Output of a DFT surrogate for materials that may not exist (not calculations).

[ML-r2SCAN+U] Na3LiTi2O6 (space group No. 155), neutral vacancy on the Na sublattice, Na-rich chemical potentials: formation energy = 4.1 eV
[ML-r²SCAN] amorphous Si60Ta30Mg10 oxide (remark: a learned potential made the glass): formation energy E_f = -2.9 eV/atom